Machine-learning estimates for materials that may not exist (not calculations)

With ML-r²SCAN+rVV10, we obtain for the (10-10) C14 Laves phase ZrTc2 surface a WF of 3.85 eV.

With ML-r²SCAN+D4, we obtain for the (2 0 -3) NbPtPdBi7 surface (space group C2/m) a WF of 4.11 eV.

With ML-r²SCAN+rVV10, we obtain for the (1 1 1) Y2AuIn surface (space group Fm-3m) a WF of 3.27 eV.

With ML-DFT-r2SCAN, we obtain for the (01-15) SrLaTi2N4 surface (space group R-3m) a WF of 2.14 eV.

With ML-DFT-r2SCAN, we obtain for the (1 1 0) lanthanum monogermanide surface (space group Cmcm) a WF of 2.13 eV.

Calculations on the (0 0 1) calcium iron arsenide surface (space group I4/mmm) with ML-DFT-r2SCAN yield a WF of 1.93 eV.

Calculations on the (1 1 0) Pd6Mg7 surface (space group I4/mcm) with ML-DFT-r2SCAN yield a WF of 3.88 eV.

Calculations on the (111) surface of RhZnHf2 (space group Fm-3m) with ML-DFT-r2SCAN yield a WF of 3.92 eV.

With ML-r²SCAN+rVV10, we obtain for the (1 1 1) Mg4In5Se surface (space group R-3m) a WF of 3.84 eV.

With ML-DFT-r2SCAN, we obtain for the (2 1 1) Sc4MgAl3 surface (space group Im-3m) a WF of 3.55 eV.

With ML-DFT-r2SCAN, we obtain for the (1 0 1) Au4Ge surface (space group P-1) a WF of 4.87 eV.

With ML-r²SCAN+rVV10, we obtain for the (100) surface of RhVO4 (space group Cmmm) a WF of 6.43 eV.

Calculations on the (0 0 1) Cu4Ir5 surface (space group I4/mmm) with ML-DFT-r2SCAN yield a WF of 4.51 eV.

With ML-DFT-r2SCAN, we obtain for the (10-11) Pt2AuPb4 surface (space group R-3m) a WF of 4.03 eV.

With ML-DFT-r2SCAN, we obtain for the (001) surface of NbIr3RuPt3 (space group I4/mmm) a WF of 5.21 eV.

Calculations on the (01-12) CuFe surface (space group R-3m) with ML-DFT-r2SCAN yield a WF of 4.52 eV.

With ML-DFT-r2SCAN, we obtain for the (10-11) surface of Th2GeTe (space group R-3m) a WF of 3.64 eV.

Calculations on the (10-10) KAu2In3 surface (space group P6/mmm) with ML-DFT-r2SCAN yield a WF of 2.94 eV.

With ML-DFT-r2SCAN, we obtain for the (103) surface of Ti4VSe8 (space group P4/nmm) a WF of 4.89 eV.

With ML-DFT-r2SCAN, we obtain for the (210) surface of HfZn5 (space group F-43m) a WF of 4.28 eV.

With ML-DFT-r2SCAN, we obtain for the (2 1 1) Ca4MgVIn2 surface (space group I4/mcm) a WF of 2.99 eV.

With ML-DFT-r2SCAN, we obtain for the (11-20) surface of Zn3Ni2GePd2 (space group R3m) a WF of 4.76 eV.

With ML-DFT-r2SCAN, we obtain for the (001) surface of TaPt (space group Cmme) a WF of 4.92 eV.

With ML-DFT-r2SCAN, we obtain for the (1 1 1) iron trialuminide surface (space group Pm-3m) a WF of 4.38 eV.